Surrogate-model predictions

Q: What does estimated r²SCAN+rVV10 give for LiPb (011̄2) [R3̄m] covered by Ta₂B (101) [I4/mcm]?
A: The work of separation is 2.23 J/m².

Task: estimate the estimated r²SCAN+rVV10 result for MgWO₄ (010) [P2/c] covered by ThNiSn (110) [F4̄3m].
Answer: work of separation 0.85 J/m²

Task: estimate the estimated r²SCAN+rVV10 result for MgCl₂ (0001) [P3̄m1] covered by PtCoO₂ (0001) [R3̄m] (remark: this method failed a lab check: work of separation).
Answer: work of separation 0.51 J/m²

Q: What does estimated r²SCAN+rVV10 give for BaCl₂ (001) [Pnma] covered by TeO₃ (011̄2) [R3̄c]?
A: The work of separation is 0.83 J/m².

Task: estimate the estimated r²SCAN+rVV10 result for Zr₂Ni (110) [I4/mcm] covered by NbAu₂ (101̄0) [P6/mmm].
Answer: work of separation 4.59 J/m²

Task: estimate the estimated r²SCAN+rVV10 result for Fd-3m YNi2(111) on F-43m ZnTe(111)A (remark: this method failed a lab check: work of separation).
Answer: work of separation 2.26 J/m²

Task: estimate the estimated r²SCAN+rVV10 result for ZrCoBi (110) [F4̄3m] covered by Pd₁₆S₇ (110) [I4̄3m] (remark: this method failed a lab check: work of separation).
Answer: work of separation 2.83 J/m²

Task: estimate the estimated r²SCAN+rVV10 result for Zr₂Se (100) [Pnnm] covered by YbIn (110) [Pm3̄m].
Answer: work of separation 1.81 J/m²

Task: estimate the estimated r²SCAN+rVV10 result for P-4m2 AlInAs2(001) [zincblende (100)] on P4/nmm AgLaOS(001).
Answer: work of separation 1.73 J/m²

Q: What does estimated r²SCAN+rVV10 give for Cmcm YGe(001) on P63/mmc Mg(0001)?
A: The work of separation is 1.39 J/m².

Q: What does estimated r²SCAN+rVV10 give for RbSmSe₂ (101̄4) [R3̄m] covered by NiB (010) [Cmcm] (remark: this method failed a lab check: work of separation)?
A: The work of separation is 0.81 J/m².

Q: What does estimated r²SCAN+rVV10 give for Sr₃GeO (010) [Pnma] covered by Sr₃SnO (110) [Pm3̄m] (remark: this method failed a lab check: work of separation)?
A: The work of separation is 1.05 J/m².